Estimated by a model fitted to DFT

At the ML-estimated HSE06 level, a substitutional Ag impurity at the Ge site next to a substitutional Si impurity at the Ge site in hexagonal GeO2 shows a binding energy (positive if they attract) (between neutral defects) of 0.49 eV. At the surrogate HSE06 level, a substitutional B impurity next to the C interstitial in diamond-cubic Ge (Fd-3m) shows a binding energy (positive if they attract) (between neutral defects) of 1.47 eV. At the estimated HSE06 level, Li on Hf's site next to interstitial F in monoclinic HfO2 (P21/c) shows a binding energy (positive if they attract) (Fermi level at the host's own trapped hole's level) of -0.39 eV. At the estimated HSE06 level, a substitutional In impurity at the Ga site next to a substitutional Ti impurity at the Ga site in zinc blende GaAs (F-43m) shows a binding energy (positive if they attract) (Fermi level at mid-gap) of 0.02 eV. At the estimated HSE06 level, Si on Ga's site next to Ti on Zn's site in InGaZnO4 (P2/m) (an ordered alloy) shows a binding energy (positive if they attract) (Si_Ga(+1) + Ti_Zn(+2) → Si_Ga–Ti_Zn(+3)) of -0.48 eV. At the estimated HSE06 level, a vacancy of Ga next to interstitial C in beta-Ga2O3 (C2/m) shows a binding energy (positive if they attract) (v_Ga(-1) + C_i(+2) → v_Ga–C_i(+1)) of 4.18 eV. At the surrogate HSE06 level, a substitutional Ca impurity at the Al site next to a substitutional Sr impurity at the Al site in α-Al2O3 (R-3c) shows a binding energy (positive if they attract) (Ca_Al(-1) + Sr_Al(0) → Ca_Al–Sr_Al(-1)) of 0.52 eV. According to ML-HSE06, La on B's site next to Y on B's site in BN (F-43m) has a binding energy (positive if they attract) (between neutral defects) of 0.36 eV. According to ML-predicted HSE06, Be on In's site next to interstitial N in bixbyite In2O3 (Ia-3) has a binding energy (positive if they attract) (between neutral defects) of 2.48 eV. At the ML-predicted HSE06 level, a substitutional B impurity at the W site next to a substitutional Si impurity at the W site in 2H-WSe2 shows a binding energy (positive if they attract) (between neutral defects) of 0.41 eV. According to estimated HSE06, a substitutional B impurity at the Al site next to a substitutional In impurity at the Al site in w-AlN has a binding energy (positive if they attract) (B_Al(0) + In_Al(0) → B_Al–In_Al(0)) of 0.18 eV. At the ML-estimated HSE06 level, N on As's site next to Sr on B's site in cubic BAs (F-43m) shows a binding energy (positive if they attract) (Fermi level at the valence band's top) of 1.73 eV.